These calculated values have been blurred a little, so none is exact

## wurtzite gallium nitride, B on the Ga site complexed with Cd on the Ga site
approximate HSE06 results
binding energy (positive if they attract) (B_Ga(0) + Cd_Ga(0) → B_Ga–Cd_Ga(0)): 0.26 eV

## monoclinic hafnium oxide, Lu on the Hf site complexed with S on the O site
approximate HSE06 results
remark: a level of Lu_Hf–S_O may be missing
transition level above valence band (+3/+1): 1.83 eV

## β-silicon nitride (P63/m, No. 176), Al on the Si site complexed with Mg on the Si site
approximate HSE06 results
transition level above valence band (-2/-3): 2.89 eV

## beta-Ga2O3 (C2/m), Hf on Ga's site next to Li on Ga's site
approximate HSE06 results
transition level above valence band (+1/0): 0.98 eV

## alpha-quartz silica, Hf on the Si site complexed with N on the O site
approximate HSE06 results
binding energy (positive if they attract) (Hf_Si(0) + N_O(+1) → Hf_Si–N_O(+1)): 0.29 eV

## θ-alumina (C2/m, No. 12), interstitial Fe (Fe_i) diffusion, 1+ charge state, unpaired electrons: 3
approximate r2SCAN results
migration barrier (along [0 1 0]): 0.16 eV

## LiTaO3 (R3c), La migration by the interstitial mechanism, rhombohedral, charge +3
approximate r2SCAN results
migration barrier (within the (0 0 1) plane): 5.83 eV

## zinc blende GeSi, Si-site vacancy complexed with interstitial F, atomically ordered alloy
approximate HSE06 results
remark: v_Si–F_i(0) can rearrange into a lower defect; F_i can rearrange into a lower defect
binding energy (positive if they attract) (between neutral defects): 2.12 eV

## 4H-SiC (P63mc), Sc on Si's site next to interstitial C
approximate HSE06 results
transition level above valence band (+1/0): 1.64 eV

## rutile titanium dioxide (P42/mnm, No. 136), V_Ti-mediated Zr_Ti diffusion, 4- charge state
approximate HSE06 results
migration barrier (along [0 0 1]): 2.5 eV

## monoclinic IGZO (P2/m, No. 10), N on the O site complexed with a Zn-site vacancy, atomically ordered alloy
approximate HSE06 results
remark: N_O–v_Zn(+3) can rearrange into a lower defect; the host may rearrange around N_O–v_Zn(+3); N_O–v_Zn can rearrange into a lower defect
binding energy (positive if they attract) (Fermi level at mid-gap): 2.63 eV

## wurtzite AlN (P63mc), C on N's site next to Mg on Al's site
approximate HSE06 results
binding energy (positive if they attract) (C_N(+1) + Mg_Al(-1) → C_N–Mg_Al(0)): 1.82 eV